crystal, symmetry, theory, E_coh per atom [eV per atom]
Cs3Na3Y6U2Se16, P21/m, ML-r2SCAN+rVV10, 4.80